Task: estimate the ML-r²SCAN result for BZr (Cmcm, No. 63).
Answer: shear modulus of elasticity 139 GPa

Task: estimate the ML-r²SCAN result for the amorphous HfO₂–Cr₃Rh interface (remark: a learned potential made the glass; this method failed a lab check).
Answer: Φm,eff 4.1 eV

Task: estimate the ML-HSE06 result for HNdO (P4/nmm, No. 129).
Answer: optical permittivity ε_opt 4.5

Task: estimate the ML-r²SCAN result for a (101̄0) slab of Fe₃₂In₇Mn₂₉Zn (P6̄m2, No. 187).
Answer: work function φ 4.2 eV